Crystal	Symmetry	Theory	Remark	Maximum zone-center phonon frequency (no LO-TO splitting) [cm^-1]
tetragonal NdCuOTe	P4/nmm, no. 129	ML-r2SCANh	without LO-TO splitting	456
MgLi₂SiTe₃Se	P2₁, No. 4	ML-r2SCAN	without LO-TO splitting	409
CsRhCdH6	P312	ML-r2SCAN	without LO-TO splitting	1908
rhombohedral Ni-Au-Ga compound Ni<sub>3</sub>AuGa<sub>6</sub>	R-3m, no. 166	ML-r2SCAN	without LO-TO splitting	267
rhombohedral thallium holmium telluride (TlHoTe<sub>2</sub>)	R-3m, no. 166	ML-r2SCAN+rVV10	without LO-TO splitting	141
W2Ge5	P4/mbm	ML-r2SCAN	without LO-TO splitting	271
BaTiSn3O11	P21	ML-r2SCANh	without LO-TO splitting	922
GeV2O6	P-1	ML-r2SCAN	without LO-TO splitting	823
Cs2HgSe2	I4/mmm	ML-r2SCAN	without LO-TO splitting	256
triclinic calcium iridium oxide (CaIr<sub>3</sub>O<sub>5</sub>)	P1, no. 1	ML-r2SCAN+U	without LO-TO splitting	682
Ca2Np2Sc2O11	P1	ML-r2SCAN	without LO-TO splitting	760
triclinic Cu<sub>15</sub>Si<sub>6</sub>TePb<sub>5</sub>	P-1, no. 2	ML-r2SCAN	without LO-TO splitting	374
hexagonal strontium indium phosphide (SrIn<sub>2</sub>P<sub>2</sub>)	P6<sub>3</sub>/mmc, no. 194	ML-r2SCAN+rVV10	without LO-TO splitting	286
KInW2O8	P-3m1	ML-PBEsol+U	without LO-TO splitting	1010
triclinic lithium yttrium silver telluride (Li<sub>5</sub>Y<sub>3</sub>Ag<sub>10</sub>Te<sub>12</sub>)	P-1, no. 2	ML-r2SCAN+rVV10	without LO-TO splitting	301
tetragonal cesium copper oxide (CsCu<sub>3</sub>O<sub>4</sub>)	P4/mmm, no. 123	ML-r2SCAN+U	without LO-TO splitting	649